Predictions of a model fitted to DFT for real and hypothetical materials

According to ML-r2SCAN+rVV10 with HSE06 band edges, Fm-3m Na2Te(110) on Fm-3m NaI(100) has a valence-band offset (Na2Te minus NaI) of 1.17 eV.
At the ML-r2SCAN+rVV10 level, C2/c Cu6Sn5(001) on P63mc GaN(11-20) (remark: this method failed a lab check) shows an interface separation energy of 1.54 J m⁻².
At the ML-r2SCAN+rVV10 level, TlLaS2 [R-3m, no. 166] (T/K = 300) shows a lattice thermal conductivity without isotope scattering of 1.57 W m⁻¹ K⁻¹.
According to ML-HSE06, IrMgSc [Pmn21, no. 31] has an estimated energy band gap of 0.00 eV.
At the ML-r2SCAN level, an isolated Ca solute atom in aluminum [Fd-3m, no. 227] shows a ΔH_sol (elemental solute reference) of 0.47 eV.
According to ML-HSE06, AgMn4Te8 [F-43m] has an estimated energy band gap of 0.00 eV.
At the ML-r2SCAN level, the (110) surface of CdRu2O4 [Fd-3m, no. 227] shows a surface energy σ of 1.42 J m⁻².
According to ML-DD-RSH-CAM, a Si-site vacancy (V(Si)) in lithium monosilicide [C2/c, no. 15] (remark: further charges may be stable) has a trap level E_t − E_v (0/+1) of 0.41 eV.